Scandium vacancy (V_Sc) diffusion in orthorhombic ScGaO3 (Pnma, No. 62) (ion charge: 3, path: the easiest) was studied in ML-HSE06 on a learned potential's paths, where its migration barrier equals 2.75 eV.

Within ML-r2SCAN, tetragonal Sc2RuPd (P4/mmm, No. 123) is found to have a bulk modulus of 137 GPa.

amorphous Bi59W41 oxide was studied in ML-r2SCAN+rVV10 (remark: a learned potential made the glass), where its formation energy equals -1.86 eV/atom.

Within ML-RPBE, the (21-1) face of monoclinic Co3Pd5 (P2/m, No. 10) is found to have an adsorption energy of CH3 by RPBE of 0.85 eV.

Within an ML model of a dielectric-dependent hybrid with spin–orbit coupling, the junction between SrSn0.5Ti0.5O3 and SrSnO3 grown on Ca0.5Pb0.5ZrO3(001) (remark: this method failed a lab check) is found to have a hole barrier from the first layer into the second of 0.42 eV.

Within ML-r2SCAN, trigonal Zr2Ni4AlSb (P-3m1, No. 164) is found to have a formation energy of -0.62 eV/atom.

MnNiO2 (P63/mmc) was studied in ML-HSE06, where its predicted band gap equals 3.07 eV.

Within an ML model of a learned potential, amorphous Si71Al19La10 oxide is found to have a density of 2.70 g/cm³.

A V_S center in monoclinic NaCa2Y2AsS4 (C2/m, No. 12) was studied in ML-HSE06 (remark: further charges may be stable), where its transition level above valence band (0/-1) equals 1.65 eV.

Within ML-r2SCAN, YSi in contact with InAs(001) is found to have an interface energy of -0.47 J/m².

trigonal Zn2TiTe4 (P3, No. 143) was studied in ML-r2SCAN+rVV10, where its bulk modulus equals 33.1 GPa.

monoclinic AgNpF6·3H2O (C2/c, No. 15) was studied in ML-r2SCAN+U, where its formation energy equals -2.09 eV/atom.

In11Ge4Te48S37 glass was studied in ML-r2SCAN with HSE06's shift (remark: a learned potential made the glass; this method failed a lab check), where its predicted Tauc gap equals 0.70 eV.

YNiFe10Ir (Imm2) was studied in ML-r2SCAN, where its plasma frequency equals 3.32 eV.

Within an ML model of a learned potential, amorphous Si86Zr14 oxynitride with 18% N is found to have a density of 2.75 g/cm³.

I41/amd HfSiO4(100) on F-43m GaP(110) was studied in ML-r2SCAN+rVV10 with HSE06 band edges, where its valence offset (film less substrate) equals -3.72 eV.

Within ML-r2SCAN+rVV10, 69.8SnO2–18.3La2O3–11.8GeO2 glass (mol%) (remark: a learned potential made the glass) is found to have a density of 6.24 g/cm³.

Within ML-HSE06 with spin–orbit coupling, the junction between Si0.09375Ge0.90625 and In0.5625Ga0.4375As0.0625P0.9375 grown on Ge(001) (remark: this method failed a lab check) is found to have an electron barrier from the first layer into the second of 0.08 eV.

SrTiO3 (Pnma) was studied in ML-r2SCAN+U and HSE06, where its static dielectric constant equals 130.

A Be_C center in monoclinic Ca2C2Te (C2/m, No. 12) was studied in an ML model of the study of a defect (r2SCAN, against HSE06's band edges) (remark: further charges may be stable), where its defect's formation energy in mid-gap, under the growth that favours it equals 0.99 eV.

Within ML-r2SCAN, Cs2Ga3Al3Te10 (R32) (temperature: 300) is found to have a mean lattice thermal conductivity with one isotope of each element at 300 K by the Boltzmann equation in r2SCAN of 0.43 W/(m K).

Within ML-r2SCAN+rVV10 with HSE06 band edges, N on Te's site in Bi2Te3 (C2/m) (in the growth that favours it most) (remark: further charges may be stable) is found to have a formation energy with Fermi level in mid gap of 3.22 eV.

Within an ML model of a dielectric-dependent hybrid with spin–orbit coupling, the junction between BaZrO3 and Sr0.5Pb0.5Zr0.75Sn0.25O3 grown on BaZrO3(001) (remark: this method failed a lab check) is found to have an electron barrier from the first layer into the second of 0.15 eV.

Within ML-r2SCAN, the (001) face of monoclinic Cd2Be3S5 (C2, No. 5) is found to have an ionization potential of 6.25 eV.

rhombohedral Mn3FeCo4Sb2 (R-3m, No. 166) was studied in ML-r2SCAN, where its shear modulus equals 91 GPa.

Within ML-r2SCAN, a neutral V_Fe center in tetragonal Fe3Ir (P4/mmm, No. 123) (Fe-rich growth conditions) is found to have a formation energy of 1.93 eV.

tetragonal Pd(AgF4)F (P4/n, No. 85) was studied in ML-r2SCAN, where its shear modulus equals 16.2 GPa.

a Ca2Ta2O7(110)/CsO(011) stack was studied in ML-r2SCAN+rVV10 (remark: this method failed a lab check), where its work of separation equals 0.79 J/m².

amorphous Al38Si34Y21La7 oxide was studied in ML-r2SCAN (remark: a learned potential made the glass), where its formation energy equals -3.26 eV/atom.

Within ML-r2SCAN, La3Sm7Ag2 (R-3m) is found to have a plasma frequency of 2.24 eV.

Within ML-r2SCAN, the (100) face of orthorhombic Y2Ca2O5 (Pnma, No. 62) (from the bulk band edges) is found to have an ionization potential of 4.72 eV.

Within ML-r2SCAN, a neutral S vacancy in LiTlZn14S16 (P3m1) (S-rich) is found to have a formation energy of 1.52 eV.